# ML estimates

ML-HSE06+SOC gives ZnS0.1875Te0.8125/InP on GaAs(001) (remark: this method failed a lab check) a VBO (ZnS0.1875Te0.8125 relative to InP) of 0.46 eV.

ML-HSE06+SOC gives the AlP0.8125As0.1875–Ga0.3125Al0.6875As heterointerface on a (001) GaAs substrate (remark: this method failed a lab check) a VBO (AlAs0.1875P0.8125 relative to Al0.6875Ga0.3125As) of -0.46 eV.

ML-HSE06+SOC predicts that the Sn0.0625Ge0.9375–Si0.25Ge0.6875Sn0.0625 heterointerface on a (110) GaAs substrate (remark: this method failed a lab check) has a VBO (Ge0.9375Sn0.0625 relative to Si0.25Ge0.6875Sn0.0625) of 0.23 eV.

ML-HSE06+SOC predicts that the Al0.8125In0.1875P–In0.1875Al0.8125As0.1875P0.8125 heterointerface on a (001) In0.375Ga0.625P substrate (remark: this method failed a lab check) has a VBO (In0.1875Al0.8125P relative to In0.1875Al0.8125As0.1875P0.8125) of -0.09 eV.

ML-HSE06+SOC gives the Mg0.8125Cd0.1875S–Ga0.0625Al0.9375As heterointerface on a (110) Ge substrate (remark: this method failed a lab check) a VBO (Cd0.1875Mg0.8125S relative to Al0.9375Ga0.0625As) of -2.03 eV.

ML-HSE06+SOC predicts that the In0.25Al0.375Ga0.375As–AlAs heterointerface on a (001) InP substrate (remark: this method failed a lab check) has a VBO (In0.25Al0.375Ga0.375As relative to AlAs) of 0.28 eV.

ML-HSE06+SOC gives the In0.3125Al0.6875As0.3125P0.6875–GaP0.125As0.875 heterointerface on a (110) Ge substrate (remark: this method failed a lab check) a VBO (In0.3125Al0.6875As0.3125P0.6875 relative to GaAs0.875P0.125) of -0.61 eV.

ML-HSE06+SOC predicts that the InSb0.4375As0.5625–GaSb0.0625As0.9375 heterointerface on a (001) GaAs substrate (remark: this method failed a lab check) has a VBO (InAs0.5625Sb0.4375 relative to GaAs0.9375Sb0.0625) of 0.83 eV.